Formula; Space group; Theory; Predicted onset above band gap [eV]
orthorhombic RhSbO4; Imma; ML-r2SCAN shifted to the HSE06 gap; 0.45
monoclinic ScI2Cl; C2/m; ML-r2SCAN+rVV10 shifted to the HSE06 gap; 0.31
RbMnTaO6; Pm; ML-r2SCAN shifted to the HSE06 gap; 0.07
tetragonal NTiIrH6; P4_2nm; ML-r2SCAN shifted to the HSE06 gap; 0.35
orthorhombic C8H4CuN2O4; Pnma; ML-r2SCAN+rVV10 shifted to the HSE06 gap; 0.08
Y5TaAl2SiO15; P21; ML-r2SCAN shifted to the HSE06 gap + spin-orbit coupling; 0.13
CsCaH3; Pm-3m; ML-r2SCAN shifted to the HSE06 gap; 0.05
monoclinic Cu2GaAlSe2O2; C2; ML-r2SCAN shifted to the HSE06 gap; 0.15
Ag12Br4Cl7F; P-3m1; ML-r2SCAN+rVV10 shifted to the HSE06 gap; 0.85
K6CuRu2Br4F12; I41/a; ML-r2SCAN shifted to the HSE06 gap; 0.17
IrC3O3; C2/m; ML-r2SCAN shifted to the HSE06 gap; 0.17
triclinic Se9H20F2N2O5Pt; P-1; ML-r2SCAN+rVV10 shifted to the HSE06 gap; 0.11
monoclinic SrAgTaS4; Cm; ML-r2SCAN+rVV10 shifted to the HSE06 gap; 0.26
NaLiV2O6; C2/c; ML-r2SCAN shifted to the HSE06 gap; 0.08
barite-type KClO4; -; ML-r2SCAN shifted to the HSE06 gap; 1.07
trigonal C13H10BrP3O3; P3; ML-r2SCAN+rVV10 shifted to the HSE06 gap; 0.05
orthorhombic Pb2AlSiS5; Cmc2_1; ML-r2SCAN shifted to the HSE06 gap; 0.40
monoclinic NaReSiO6; P2/c; ML-r2SCAN+rVV10 shifted to the HSE06 gap; 0.09
K3Se2As; P-62m; ML-r2SCAN+rVV10 shifted to the HSE06 gap; 0.47
K4H3Cl; C2/c; ML-r2SCAN+rVV10 shifted to the HSE06 gap; 0.06
monoclinic MgSrZrO4; Cm; ML-r2SCAN shifted to the HSE06 gap; 0.57
trigonal Pb2(BO3)Br; P321; ML-r2SCAN shifted to the HSE06 gap; 0.18
tetragonal Tl3ZnBr5; I4/mcm; ML-r2SCAN+rVV10 shifted to the HSE06 gap; 0.17
orthorhombic RuBr2I2; Cmmm; ML-r2SCAN+rVV10 shifted to the HSE06 gap; 0.26
rhombohedral AuLiF6; R-3; ML-r2SCAN shifted to the HSE06 gap + spin-orbit coupling; 0.11
orthorhombic Sr3CaFeO5; Fmm2; ML-r2SCAN+U shifted to the HSE06 gap; 0.33
tetragonal TlCuCoCl4; I-4; ML-r2SCAN+U+rVV10 shifted to the HSE06 gap; 0.06
triclinic Ba2Ca2AsF10; P1; ML-r2SCAN shifted to the HSE06 gap; 0.11
orthorhombic GaHf2Mo2Se8; Imm2; ML-r2SCAN shifted to the HSE06 gap; 0.17
monoclinic Ba2Se7Br; P2_1/m; ML-r2SCAN+rVV10 shifted to the HSE06 gap; 0.19
triclinic Nb2BiI4Br6Cl; P-1; ML-r2SCAN+rVV10 shifted to the HSE06 gap; 0.12
triclinic P7H5Cl2N3; P-1; ML-r2SCAN+rVV10 shifted to the HSE06 gap; 0.12